Predictions of a model fitted to DFT for real and hypothetical materials (not simulated directly)

ZrC(100)/monolayer ZrNCl junction
functional: ML-r2SCAN+rVV10 with HSE06 band edges
remark: this method failed a lab check
n-SBH: 0.05 eV

non-crystalline TiBaOxNy (Ti:Ba = 72:28, O:N = 56:44)
functional: ML-r2SCAN+rVV10
remark: a learned potential made the glass
density: 4.55 g/cm^3

TiSBr (P2_1/m)
functional: ML-HSE06 hybrid DFT
estimated band gap: 1.15 eV

ZrNiPr2O6 (P2_1/c)
functional: ML-r2SCAN+U
remark: 4f levels left out
estimated band gap: 4.07 eV

V3Ta2C4 (C2/m)
functional: ML-r2SCAN meta-GGA
unscreened plasma frequency: 3.68 eV

AlZnCuLi (F-43m), (111) surface
functional: ML-RPBE
Ead of H using RPBE: -0.06 eV

Ca2AsSe5 (Cm)
functional: ML-r2SCAN+rVV10
ΔEf: -1.07 eV atom⁻¹

non-crystalline SnO2–In2O3–Al2O3 (70.1 mol% SnO2, 22.7 mol% In2O3, 7.1 mol% Al2O3)
functional: ML-r2SCAN meta-GGA
remark: a learned potential made the glass
static relative permittivity: 14.7

RbZn2HP2O8 (P-1), Pm_Zn, Δμ at the growth limit of lowest defect ΔHf
functional: ML-r2SCAN with HSE06 band edges
remark: further charges may be stable
formation energy (EF = Eg/2): 1.85 eV

Ac3B2N5 (P2_1/c), V_N⁰, nitrogen chemical potential at its upper limit
functional: ML-r2SCAN meta-GGA
formation enthalpy: 3.24 eV

Ba3Ga2O6 (Cmc21), (010) surface
functional: ML-r2SCAN meta-GGA
valence band maximum below the vacuum level: 3.91 eV

TaLiO2 (P6_3/mmc)
functional: ML-r2SCANh
static relative permittivity: 13.4

VRh on InAlAs2(001)
functional: ML-r2SCAN with HSE06 band edges
remark: this method failed a lab check
n-SBH: 0.59 eV

Mn2CoO5 (Pm), (100) surface, from the bulk band edges
functional: ML-r2SCAN+U
valence band maximum below the vacuum level: 5.82 eV

Al4Zr5Si4 (I4/m)
functional: ML-r2SCAN meta-GGA
modulus of elasticity in shear: 80 GPa

Ca2GaSi3 (Fmmm), (111) surface
functional: ML-r2SCAN meta-GGA
E_surf: 0.62 J/m^2

In0.0625Al0.1875Ga0.75P/GaP interface, (110) orientation, at the in-plane lattice constant of GaP
functional: ML-HSE06 with spin–orbit coupling
remark: this method failed a lab check
CBO (second layer − the first layer): 0.15 eV

Ti4CaBa3O12 (I4mm), (100) surface, from the bulk band edges
functional: ML-r2SCAN meta-GGA
valence band maximum below the vacuum level: 5.60 eV

La4Ni2GaB6 (R-3m)
functional: ML-r2SCAN meta-GGA
estimated band gap: 0.00 eV

amorphous Co66Fe34 oxynitride with 49% N
functional: ML-r2SCAN+rVV10
remark: a learned potential made the glass
energy of formation ΔEf: -0.65 eV atom⁻¹

cadmium diphosphide (I4_122), C_P, Δμ at the growth limit of lowest defect ΔHf
functional: ML-r2SCAN with HSE06 band edges
remark: further charges may be stable
formation energy (EF = Eg/2): 2.66 eV

La3YSe6 (Pnma)
functional: ML-r2SCAN meta-GGA
r2SCAN electronic dielectric constant: 7.69

La9EuSi6Pd6Se9 (P4mm)
functional: ML-r2SCAN meta-GGA
compression modulus: 79 GPa

Li2PdS (Cc), (010) surface
functional: ML-r2SCAN meta-GGA
vacuum work function: 3.42 eV